Machine-learning estimates, not calculations

ML-estimated DFT-HSE06 gives the complex formed by B incorporated on the Hf sublattice and Sc incorporated on the Hf sublattice in monoclinic HfO2 (P2_1/c, No. 14) (remark: shallow levels aren't counted) a (−3/−2) thermodynamic transition level above the valence band edge of 5.4 eV.